Estimates, from a fitted model

Table. ML-estimated thermal conductivity [W m⁻¹ K⁻¹].
Co2O is 19
ordered Rb0.625Li0.375Cl is 1.0
Ca4ClGe2NaO11 is 1.7
Na2InSbTe4 is 0.49
KTlCl2 is 0.76
HoHS is 4.7
K6Pm2Ti3O12 is 1.4
Ta2PdS5.99O0.01 is 14